Crystal, Symmetry, System, Method, Surface energy [J/m²]
LiSrBiS3, P21/m, (100) surface, ML-DFT-r2SCAN, 0.41
La₅Ni₂Cu intermetallic, I4/mcm, (102) surface, ML-DFT-r2SCAN, 0.81